K5BrF4 [C2/m] | ML-r2SCAN+rVV10 | hole mass 4 m_e
Ce [Im-3m], Ce migration by the interstitial mechanism, path: the easiest | ML-r2SCAN on a learned potential's paths | migration barrier 0.0 eV
In3Al3SiS8 [P4222] | ML-r2SCAN+rVV10 | energy of formation -0.9 eV/atom
triclinic C$_{7}$H$_{9}$NO$_{4}$S [P$\bar{1}$] | ML-r2SCAN (remark: without LO-TO splitting) | top optical phonon 3354 cm-1